Surrogate-model predictions

formula  functional  remark  work of separation [J/m²]
R-3m Bi(0001) on Pnma BaI2(001)  surrogate r²SCAN+rVV10  this method failed a lab check: work of separation  0.25
Im-3m Nb(110) on F-43m ScPtSb(110)  surrogate r²SCAN+rVV10  this method failed a lab check: work of separation  3.4
PdGa(111) covered by Sc₂C(0001)  surrogate r²SCAN+rVV10  -  3.37
BiOF(001) covered by Li₃NbO₄(100)  surrogate r²SCAN+rVV10  -  0.58
orthorhombic BaTiO₃(100) covered by ZnIn₂Se₄(001)  surrogate r²SCAN+rVV10  -  1.08
V₂MoO₈(010) covered by PbF₂(111)  surrogate r²SCAN+rVV10  -  0.86
TaNi₃(001) covered by Yb(100)  surrogate r²SCAN+rVV10  -  3.03
HfSe₂(0001) covered by Nb(100)  surrogate r²SCAN+rVV10  this method failed a lab check: work of separation  1.8
AlN(101̄0) covered by HfS₂(0001)  surrogate r²SCAN+rVV10  -  0.53
Al₃Sc(111)/LaGaO₃(010) stack  surrogate r²SCAN+rVV10  this method failed a lab check: a work of adhesion's change between two substrates  2.62
MgGeN₂(100) covered by rhombohedral GeTe(112̄0)  surrogate r²SCAN+rVV10  -  1.03
Na₃Sb(0001) covered by PdSb₂(111)  surrogate r²SCAN+rVV10  this method failed a lab check: work of separation  1.04
Cu₃Au(111)/BaO-terminated BaZrO₃(001) stack  surrogate r²SCAN+rVV10  this method failed a lab check: a work of adhesion's change between two substrates  0.93
Pm-3m LiTl(110) on P-4m2 InGaP2(112) [zincblende (110)]  surrogate r²SCAN+rVV10  this method failed a lab check: work of separation  1.02
K(110) on TaN-ended TaN(0001) (ε-TaN structure)  surrogate r²SCAN+rVV10  this method has passed no lab check, and failed one on pairs that react  1.57
Ba₂Bi₂O₅(100) covered by TiC(100)  surrogate r²SCAN+rVV10  this method failed a lab check: work of separation  0.83